Estimates for ideal, clean interfaces

Formula, Functional, Remark, W_sep [J m-2]
orthorhombic niobium monoboride (010)/tetragonal tin dioxide (100) interface, estimated r2SCAN+rVV10, this method failed a lab check: work of separation, 3.91
P4/nmm CaHBr(001) on Fm-3m BaO(100), estimated r2SCAN+rVV10, -, 0.28
tetragonal Ta4N5 (001)/cubic holmium monotelluride (100) interface, estimated r2SCAN+rVV10, -, 1.71
cubic scandium dodecaboride (110)/antifluorite magnesium silicide (110) interface, estimated r2SCAN+rVV10, this method failed a lab check: work of separation, 2.48
Heusler Co2FeSi (110)/rhombohedral LiPb (10-11) interface, estimated r2SCAN+rVV10, -, 1.87
δ-Ni2Si (001)/rhombohedral magnesium cyanamide (11-20) interface, estimated r2SCAN+rVV10, this method failed a lab check: work of separation, 0.99
D022 NbGa3 (101)/cubic HoTl (111) interface, estimated r2SCAN+rVV10, -, 2.66
orthorhombic zirconium pentatelluride (010)/rhombohedral Sb2TeSe2 (0001) interface, estimated r2SCAN+rVV10, this method failed a lab check: work of separation, 0.23
pyrochlore bismuth iridate (110)/monoclinic CuAl (001) interface, estimated r2SCAN+rVV10, -, 3.23
C2/c Ta6S(10-1) on P42/mnm RuO2(100), estimated r2SCAN+rVV10, -, 4.91
tetragonal tin (110)/hexagonal technetium (10-10) interface, estimated r2SCAN+rVV10, -, 2.87
tetragonal CoGa3 (100)/cubic indium phosphide (110) interface, estimated r2SCAN+rVV10, this method failed a lab check: work of separation, 1.47
L10 platinum manganese (001)/monoclinic arsenic telluride (100) interface, estimated r2SCAN+rVV10, this method failed a lab check: work of separation, 2.45
tetragonal molybdenum dioxide (100)/tetragonal copper zinc germanium selenide (101) interface, estimated r2SCAN+rVV10, this method failed a lab check: work of separation, 0.32
rock-salt thorium monophosphide (100)/tetragonal BaZrN2 (001) interface, estimated r2SCAN+rVV10, this method failed a lab check: work of separation, 1.47
Pt3Sn (111)/titanium disilicide (010) (C49 structure) stack, estimated r2SCAN+rVV10, "this method has passed no lab check, and failed one on pairs that react", 3.43
P21/c Pt5Se4(001) on Pm-3m NbIr3(100), estimated r2SCAN+rVV10, -, 2.95
fcc lead (100)/rutile ruthenium dioxide (100) interface, estimated r2SCAN+rVV10, -, 1.13
Im-3m Fe(110) on R-3m RbYS2(11-20), estimated r2SCAN+rVV10, this method failed a lab check: work of separation, 1.31
tetragonal tin (100)/hexagonal AuSn (0001) interface, estimated r2SCAN+rVV10, -, 1.76
orthorhombic scandium monosilicide (010)/trigonal lanthanum oxide (01-11) interface, estimated r2SCAN+rVV10, this method failed a lab check: work of separation, 1.66
rutile ruthenium dioxide (110)/tetragonal yttrium disilicide (001) interface, estimated r2SCAN+rVV10, -, 3.15
zirconium (0001)/Ti-terminated Ti2SC (0001) (211 MAX structure) stack, estimated r2SCAN+rVV10, "this method has passed no lab check, and failed one on pairs that react", 3.77
hexagonal AuSn (10-10)/tetragonal diiron boride (101) interface, estimated r2SCAN+rVV10, -, 2.37
palladium (111)/Si-terminated cobalt monosilicide (111) (FeSi structure) stack, estimated r2SCAN+rVV10, "this method has passed no lab check, and failed one on pairs that react", 3.98
antifluorite dirhodium phosphide (100)/cubic scandium trialuminide (100) interface, estimated r2SCAN+rVV10, -, 6.17
CsCl-type TmTl (110)/silicon carbide (110) [F-43m] interface, estimated r2SCAN+rVV10, this method failed a lab check: work of separation, 2.74
fcc gold (111)/monoclinic XeF3 (10-1) interface, estimated r2SCAN+rVV10, this method failed a lab check: work of separation, 0.3
B27-TiB (001)/β-Mn-type Mo3Al2C (100) interface, estimated r2SCAN+rVV10, -, 5.09
WC-type molybdenum phosphide (10-10)/cubic YMg (110) interface, estimated r2SCAN+rVV10, -, 3.42
CuZn (110)/Sr-terminated strontium hafnate (010) (orthorhombic perovskite structure) stack, estimated r2SCAN+rVV10, this method failed a lab check: a work of adhesion's change between two substrates, 1.05
B2 ErMg (100)/cubic iron (100) interface, estimated r2SCAN+rVV10, -, 2.93